Machine-learning estimates, not calculations

## wurtzite aluminum nitride, C_N-Nᵢ complex
surrogate HSE06 results
remark: shallow levels aren't counted
acceptor level (0/-) below E_c: 2.02 eV

## monoclinic HfO2 in P21/c, I on O's site next to Sn on Hf's site
ML-predicted HSE06 results
remark: shallow levels aren't counted
transition level (-/3-) below E_c: 0.29 eV

## zincblende SiGe, Mn_Ge-Niᵢ complex, an ordered alloy
surrogate HSE06 results
remark: shallow levels aren't counted
acceptor level (0/-) below E_c: 0.34 eV

## diamond cubic silicon in No. 227, V_Si-Nᵢ complex
estimated HSE06 results
remark: shallow levels aren't counted
acceptor level (0/-) below E_c: 0.36 eV

## diamond (carbon), Be_C-Fᵢ complex
ML-estimated HSE06 results
remark: shallow levels aren't counted
double acceptor level (-/2-) below E_c: 1.96 eV

## wurtzite gallium nitride, Na_Ga-Y_Ga complex
surrogate HSE06 results
remark: shallow levels aren't counted
acceptor level (0/-) below E_c: 2.51 eV

## zircon-type ZrSiO₄, B_Si-Sc_Zr complex
estimated HSE06 results
remark: shallow levels aren't counted
donor level (+/0) below E_c: 6.1 eV

## bixbyite indium oxide, Mo_In-Mnᵢ complex
ML-estimated HSE06 results
remark: shallow levels aren't counted
transition level (5+/4+) below E_c: 1.8 eV